These calculated values have been blurred a little, so none is exact

crystal & space group & system & method & remark & result \\
\hline
ordered Hf$_{0.5}$Zr$_{0.5}$O$_{2}$ & Pc & V$_{\mathrm{Zr}}$–W$_{\mathrm{Hf}}$, ordered alloy phase & approximate HSE06 & v_Zr can rearrange into a lower defect; a level of W_Hf–v_Zr may be missing & binding energy (> 0 is attractive) for W$_{\mathrm{Hf}}^{×}$ + V$_{\mathrm{Zr}}$′′′′ -> (W$_{\mathrm{Hf}}$–V$_{\mathrm{Zr}}$)′′′′ 0.14 eV \\
monoclinic hafnium(IV) oxide & P2$_{1}$/c & F$_{\mathrm{i}}$–N$_{\mathrm{O}}$ & approximate HSE06 & N_O–F_i can rearrange into a lower defect; F_i can rearrange into a lower defect & binding energy (> 0 is attractive) for N$_{\mathrm{O}}$′ + F$_{\mathrm{i}}$′ -> (N$_{\mathrm{O}}$–F$_{\mathrm{i}}$)′′ 0.15 eV \\